ML estimates for possibly hypothetical materials (not first-principles results)

| compound | space group | case | method | remark | result |
|---|---|---|---|---|---|
| CdV4O11 | C2/m | - | ML-hybrid DFT (HSE06) | - | predicted electronic band gap 3.20 eV |
| Ca5 Ce4 O20 Sc6 | P-43m | - | ML-DFT (r2SCAN) | - | static k value 28.2 |
| AlN(000-1) with a NbZn3 overlayer | - | - | ML-DFT (r2SCAN) | - | interfacial energy σ 2.00 J m-2 |
| amorphous 59.2Y2O3–33.3SiO2–7.5K2O (mol%) | - | - | ML-DFT (r2SCAN) | a learned potential made the glass | static relative permittivity 14.6 |
| orthorhombic ScAlN2(110) [wurtzite (10-10)] on a Sr3P14(010) [P2_1/c] substrate | - | - | ML-r2SCAN+rVV10 | this method failed a lab check | work of separation W_sep 0.97 J m-2 |
| Na8 O18 Si6 Sn1 | R-3m | - | ML-DFT (r2SCAN) | - | B0 102 GPa |
| Pb(110)/1L GaTe junction | - | - | ML-r2SCAN+rVV10 | - | energy per unit area to separate the interface into unrelaxed slabs 0.32 J m-2 |
| dolomite-type MgSn(BO3)2 | - | point defect N(O) | ML-hybrid DFT (HSE06) | further charges may be stable | (-1/0) level relative to the valence band maximum 3.28 eV |
| Ge2 Li1 Np1 O7 | P2 | - | ML-r2SCAN+U | - | formation energy from the elements -2.38 eV atom⁻¹ |
| AlAsO4 | Cmcm | at 300 K | ML-DFT (r2SCAN) | - | isotopically pure κph 19.0 W/mK |
| 6H-SiC(000-1) with a MgPd overlayer | - | - | ML-DFT (r2SCAN) | - | interfacial energy σ 1.80 J m-2 |
| Al2 Hf2 Zn1 | C2/m | - | ML-DFT (r2SCAN) | - | predicted electronic band gap 0.00 eV |
| GaN(10-10) with an Y2In overlayer | - | - | ML-r2SCAN with HSE06 band edges | this method failed a lab check | Schottky barrier height for electrons 0.92 eV |
| Al(Pd) alloy at 500 K | - | - | ML-DFT (r2SCAN) | - | intergranular segregation free energy -0.38 eV |
| Sc3 Sn2 Te1 | P-62m | - | ML-r2SCAN+rVV10 | - | modulus of rigidity 36.1 GPa |
| Au6 B4 Ba6 Sn3 | P6/mmm | - | ML-r2SCAN, quasi-harmonic to first order | - | r2SCAN-calculated average linear thermal expansivity at T = 300 K 15.0 10⁻⁶/K |
| Hg1 Na2 O2 | I4/mmm | (101) face | ML-DFT (r2SCAN) | - | E_surf 0.42 J m-2 |
| VNi2 on Ge(111) | - | - | ML-r2SCAN with HSE06 band edges | this method failed a lab check | Schottky barrier height for electrons 0.60 eV |
| Ba1 Cs1 Mn1 O4 | Pnma | - | ML-r2SCAN+U and HSE06 | - | electronic contribution to the dielectric constant 3.32 |
| Mo1 O6 Sc2 V1 | R3 | - | ML-r2SCAN+U | without LO-TO splitting | maximum zone-center phonon frequency (no LO-TO splitting) 650 cm-1 |
| Ag2 F2 O6 S2 Zr1 | Cmce | (010) face | ML-DFT (r2SCAN) | - | ionization potential 5.55 eV |
| trigonal Mg4Ta2O9(0001)/hexagonal CdSe(0001)B interface, coincidence cell 2 | - | - | ML-r2SCAN+rVV10 with HSE06 band edges | - | VBO (Mg4Ta2O9 relative to CdSe) -1.82 eV |
| Ce1 In4 Pd1 | Cmcm | - | ML-DFT (r2SCAN) | - | formation energy from the elements -0.58 eV atom⁻¹ |
| AlN(10-10) with a Zr3In overlayer | - | - | ML-r2SCAN with HSE06 band edges | this method failed a lab check | Schottky barrier height for electrons 2.30 eV |
| amorphous SiO2/HfO2 stack with an oxide layer whose cations are 50% thulium and 50% lanthanum at a combined areal density of 10.9×10¹⁴ cm⁻² | - | - | ML-DFT (r2SCAN) | a learned potential made the glass; this method failed a lab check; the HfO2 is largely crystalline | Vth shift -0.458 V |
| ScSb3S6 | P21/m | (10-2) surface | ML-DFT (r2SCAN) | - | ionization potential 5.47 eV |
| spinel MgNi2O4 | - | - | ML-DFT (r2SCAN) | - | predicted electronic band gap 0.00 eV |
| Co66Nb13Si21 metallic glass | - | - | ML-DFT (r2SCAN) | a learned potential made the glass | mass density 8.01 g/cm³ |
| Cd1 Na6 O19 Os3 Rb9 | C2/m | - | ML-hybrid DFT (HSE06) | - | predicted electronic band gap 1.15 eV |
| As1 Hg3 O5 | P2_1/c | (110) face | ML-DFT (r2SCAN) | - | E_surf 0.37 J m-2 |
| La2 Ni2 Sn1 | P4/mbm | - | ML-revTPSS | - | predicted electronic band gap 0.00 eV |
| Ba1 N3 Nb2 O3 Pr1 | Pc | - | ML-hybrid DFT (HSE06) | - | formation energy from the elements -2.13 eV atom⁻¹ |